Formula, Space group, Functional, Net moment [μB/atom]
HfZn2Te2Se2, Cm, ML-r²SCAN+rVV10, 0.00